Crystal & Method & Schottky barrier Φ_n [eV] \\
\hline
BaF2(111) covered by V(110) & ML-r2SCAN+rVV10 with HSE06 band edges & 2.1 \\
Bi(0001) on YPO4(100) (zircon structure) & ML-r2SCAN+rVV10 with HSE06 band edges & 3.5 \\
Sc2Si2O7(110) covered by Sb(0001) & ML-r2SCAN+rVV10 with HSE06 band edges & 2.3 \\
SnO2-terminated BaSnO3(001) covered by Rh(001) & ML-r2SCAN+rVV10 with HSE06 band edges & 0.3 \\